Estimates, from a fitted model

For each compound: ML-estimated band-gap energy [electronvolts]; ML-estimated bulk modulus [GPa]
La1.9Ho0.1O3: 5.37 116
ZnH6C2S2Te0.06O5.94: 4.86 20.2
In2HgO4: 2.37 155
NiAl2S4: 1.55 52
Li2MgSnSe4: 2.28 34.0
Ga0.26In0.74As0.71Sb0.29: 0.36 59
CsZnSbSe3: 1.86 18.3
Al2.1Ga0.9Si0.0003N3: 5.01 204
AuCr2Se4Br: 0.71 40.9
Sr2CuSn2O7: 2.56 119
HoCuS1.8O0.2: 2.39 83
Cd12B8Sn17O58: 3.52 151
BaV2S3: 0.79 62
KSb5Se2S6: 1.52 24.5
SiC2H6S: 5.65 7.2
YMoN3: 1.75 95